1. Sr$_{0.5}$Pb$_{0.5}$SnO$_3$–SrSnO$_3$ heterointerface, pseudomorphic on SrTiO$_3$(001): an ML model of a dielectric-dependent hybrid with spin–orbit coupling (remark: this method failed a lab check) valence-band offset (Sr$_{0.5}$Pb$_{0.5}$SnO$_3$ minus SrSnO$_3$) 1.37 eV
2. β-Al$_{1.25}$In$_{0.5}$Ga$_{0.25}$O$_3$–β-Al$_{0.75}$Ga$_{1.25}$O$_3$ heterointerface, pseudomorphic on β-Al$_{0.75}$Ga$_{1.25}$O$_3$(010): an ML model of a dielectric-dependent hybrid with spin–orbit coupling (remark: this method failed a lab check) valence-band offset (β-Al$_{1.25}$In$_{0.5}$Ga$_{0.25}$O$_3$ minus β-Al$_{0.75}$Ga$_{1.25}$O$_3$) -0.12 eV
3. La$_{0.5}$Y$_{0.5}$ScO$_3$–Sr$_{0.5}$Ca$_{0.5}$Sn$_{0.25}$Ti$_{0.75}$O$_3$ heterointerface, pseudomorphic on BaTiO$_3$(001): an ML model of a dielectric-dependent hybrid with spin–orbit coupling (remark: this method failed a lab check) valence-band offset (La$_{0.5}$Y$_{0.5}$ScO$_3$ minus Sr$_{0.5}$Ca$_{0.5}$Sn$_{0.25}$Ti$_{0.75}$O$_3$) 0.05 eV
4. CaZrO$_3$–KNbO$_3$ heterointerface, pseudomorphic on KTaO$_3$(001): an ML model of a dielectric-dependent hybrid with spin–orbit coupling (remark: this method failed a lab check) valence-band offset (CaZrO$_3$ minus KNbO$_3$) -0.48 eV
5. β-Al$_{1.5}$Ga$_{0.5}$O$_3$–β-In$_{0.25}$Ga$_{1.75}$O$_3$ heterointerface, pseudomorphic on β-Al$_{0.75}$In$_{0.25}$GaO$_3$(010): an ML model of a dielectric-dependent hybrid with spin–orbit coupling (remark: this method failed a lab check) valence-band offset (β-Al$_{1.5}$Ga$_{0.5}$O$_3$ minus β-In$_{0.25}$Ga$_{1.75}$O$_3$) -0.11 eV
6. KTa$_{0.25}$Sb$_{0.75}$O$_3$–LaSc$_{0.25}$Lu$_{0.75}$O$_3$ heterointerface, pseudomorphic on Sr$_{0.5}$Pb$_{0.5}$Zr$_{0.5}$Sn$_{0.5}$O$_3$(001): an ML model of a dielectric-dependent hybrid with spin–orbit coupling (remark: this method failed a lab check) valence-band offset (KTa$_{0.25}$Sb$_{0.75}$O$_3$ minus LaSc$_{0.25}$Lu$_{0.75}$O$_3$) -0.72 eV
7. CaSnO3/LaGa0.75Sc0.25O3 on BaSn0.25Ti0.75O3(001): an ML model of a dielectric-dependent hybrid with spin–orbit coupling (remark: this method failed a lab check) valence-band offset (CaSnO$_3$ minus LaGa$_{0.75}$Sc$_{0.25}$O$_3$) -0.76 eV
8. Ca$_{0.5}$Pb$_{0.5}$SnO$_3$–LaLu$_{0.75}$Y$_{0.25}$O$_3$ heterointerface, pseudomorphic on YInO$_3$(001): an ML model of a dielectric-dependent hybrid with spin–orbit coupling (remark: this method failed a lab check) valence-band offset (Ca$_{0.5}$Pb$_{0.5}$SnO$_3$ minus LaLu$_{0.75}$Y$_{0.25}$O$_3$) 0.18 eV